Estimates from a network trained on simulations for possibly hypothetical materials (not simulated directly).

## (Ta₂O₅)₀.₃₃₃(WO₃)₀.₂₈(SiO₂)₀.₂(TiO₂)₀.₁₈₇ glass
ML-r²SCAN+rVV10 results
remark: a learned potential made the glass
density: 5.84 g/cm³

## W₂IrBa₄LiO₁₂ (P4/mmm, #123)
ML-r²SCAN+rVV10 results
remark: without LO-TO splitting
top optical phonon: 825 cm-1